Surrogate-model predictions

monoclinic HfO2, As at a site normally held by O and the Li interstitial on neighbouring sites | ML-HSE06 | reaction energy gain for As_O(-1) + Li_i(-1) → As_O–Li_i(-2) 0.37 eV